A fitted model's guesses for possibly hypothetical materials.

Formula  Symmetry  System  Method  Remark  Result
interface of GaAs₁₋ₓPₓ (x = 0.9375) with AlₓGa₁₋ₓAs (x = 0.3125), coherently strained to (001)-oriented GaP  -  -  ML-HSE06 + SOC  this method failed a lab check  valence band discontinuity ΔEv (positive if higher in GaAs₀.₀₆₂₅P₀.₉₃₇₅) -0.48 eV
BaSnP₂O₈  C2/c  tin interstitial, in the growth that favours it most  ML-r²SCAN with HSE06 band edges  further charges may be stable  defect formation energy at mid-gap 2.09 eV
Fe₂Y₃Sb(010) surface  Cmcm  -  an ML model of the study of adsorption in HSE06 (starting from r²SCAN's structures)  -  HSE06 adsorption energy of O -2.53 eV
amorphous Al₅₉Ni₂₃C₁₈ (ρ = 2.186 g/cm³)  -  -  ML-r²SCAN+rVV10  a learned potential made the glass  formation energy 0.05 eV/atom
TcThGe₂(101) surface  Pnma  -  ML-r²SCAN+rVV10  -  electron work function 3.51 eV
Sn₂Co₃V₁₀SeS₁₃  P3m1  -  ML-PBEsol + SOC  -  bulk resistivity at room temperature 132 μΩ·cm
Au₃AgCa₄  Pmm2  -  ML-DFT-r2SCAN  -  G 19.9 GPa
interface of β-(AlₓIn₁₋ₓ)₂O₃ (x = 0.75) with β-Ga₂O₃, coherently strained to (010)-oriented β-Al₀.₇₅Ga₁.₂₅O₃  -  -  an ML model of a dielectric-dependent hybrid + SOC  this method failed a lab check  conduction band discontinuity ΔEc (positive if higher in β-Ga₂O₃) -0.78 eV